ScNi2 on BAs(110) was studied in ML-r2SCAN with HSE06 band edges (remark: this method failed a lab check), where its Schottky barrier height for electrons equals 1.4 eV.
Pt7Cu deposited on Ge(001) was studied in ML-r2SCAN with HSE06 band edges (remark: this method failed a lab check), where its Schottky barrier height for electrons equals 0.7 eV.
Within ML-r2SCAN with HSE06 band edges, ZrNi3 deposited on InGaP2(001) (remark: this method failed a lab check) is found to have a Schottky barrier height for electrons of 0.7 eV.
TiIr on N-terminated diamond(110) was studied in ML-r2SCAN with HSE06 band edges (remark: this method failed a lab check), where its Schottky barrier height for electrons equals 2.7 eV.
TiCu2Al deposited on BP(001) was studied in ML-r2SCAN with HSE06 band edges (remark: this method failed a lab check), where its Schottky barrier height for electrons equals 1.0 eV.
Within ML-r2SCAN with HSE06 band edges, ZrNi2Ga deposited on Cd2SeTe(110) (remark: this method failed a lab check) is found to have a Schottky barrier height for electrons of -0.3 eV.
Within ML-r2SCAN with HSE06 band edges, Gd3Si5 deposited on diamond(001) (remark: this method failed a lab check; 4f levels left out) is found to have a Schottky barrier height for electrons of 4.3 eV.
Within ML-r2SCAN with HSE06 band edges, LaC2 deposited on Si(001), with interfacial Ca (remark: this method failed a lab check) is found to have a Schottky barrier height for electrons of 0.2 eV.
RhGe deposited on 3C-SiC(110) was studied in ML-r2SCAN with HSE06 band edges (remark: this method failed a lab check), where its Schottky barrier height for electrons equals 0.7 eV.
HfAl3 deposited on AlGaN2(0001) was studied in ML-r2SCAN with HSE06 band edges (remark: this method failed a lab check), where its Schottky barrier height for electrons equals 1.1 eV.
Ti3Pt deposited on diamond(111) was studied in ML-r2SCAN with HSE06 band edges (remark: this method failed a lab check), where its Schottky barrier height for electrons equals 3.9 eV.
Within ML-r2SCAN with HSE06 band edges, ErAs deposited on Ge(111) (remark: this method failed a lab check; 4f levels left out) is found to have a Schottky barrier height for electrons of 0.3 eV.